# Learned estimates of DFT results for known or invented materials

Calculations on orthorhombic Al-Ga-Fe-Pd compound AlGaFe4Pd (Amm2) with ML-r²SCAN yield a tensile modulus of 158 GPa.
Calculations on rhombohedral thulium rhodium germanide TmRh3Ge7 (R-3c) with ML-r²SCAN yield a tensile modulus of 202 GPa.
With ML-r²SCAN, we obtain for trigonal LiSnSbTe3 (P3m1) a tensile modulus of 47 GPa.
Calculations on orthorhombic yttrium zirconium boride YZrB4 (Cmmm) with ML-r²SCAN yield a tensile modulus of 426 GPa.
Calculations on rhombohedral scandium strontium arsenide Sc3Sr10As2 (R-3m) with ML-r²SCAN yield a tensile modulus of 24 GPa.
Calculations on triclinic Ba3Sr3LuAlAs6 (P-1) with ML-r2SCAN+rVV10 yield a tensile modulus of 58 GPa.
Calculations on IrSe (R-3m) with ML-r²SCAN yield a tensile modulus of 78 GPa.
With ML-r²SCAN, we obtain for rhombohedral Pb8O3C5 (R-3m) a tensile modulus of 49 GPa.
Calculations on hexagonal Sc-Cr-Ca compound ScCr6Ca6 (P6/mmm) with ML-r²SCAN yield a tensile modulus of 51 GPa.
Calculations on orthorhombic rubidium barium bismuth telluride RbBa2BiTe (Pnma) with ML-r2SCAN+rVV10 yield a tensile modulus of 25 GPa.
With ML-r2SCAN+rVV10, we obtain for tetragonal lanthanum iridium phosphide LaIr2P2 (P4/nmm) a tensile modulus of 244 GPa.
Calculations on orthorhombic hafnium manganese arsenide HfMn6As4 (Cmmm) with ML-r²SCAN yield a tensile modulus of 107 GPa.